Neural-network predictions.

RhGe in contact with 6H-SiC(000-1)
functional: ML-r2SCAN with HSE06 band edges
remark: this method failed a lab check
electron barrier: 1.1 eV

InGa3As2P2 (Cc), interstitial H, in the growth that favours it most
functional: ML-r2SCAN with HSE06 band edges
remark: further charges may be stable
formation energy with Fermi level in mid gap: 2.0 eV

amorphous La65Y21Zr11Ti3 oxide
functional: ML-r2SCAN+rVV10
remark: a learned potential made the glass
Young's modulus: 89 GPa

Nb3Sb in contact with AlN(0001)
functional: ML-r²SCAN
interface energy: 2.3 J/m²

monoclinic Tl3Li2Na5I10 (C2)
functional: ML-r2SCAN+rVV10
hole mass: 1.3 m_e

monoclinic Ca2La6Ge3TeRh8(001) slab (C2/c)
functional: ML-r²SCAN
surface energy: 0.9 J/m²

tetragonal PtPd3Sr2Ge4 (P-4m2)
functional: ML-r²SCAN
energy of formation: -0.7 eV per atom

fluorite-structured CdF2(111) with a Pd(001) overlayer
functional: ML-r2SCAN+rVV10 with HSE06 band edges
electron barrier: 0.9 eV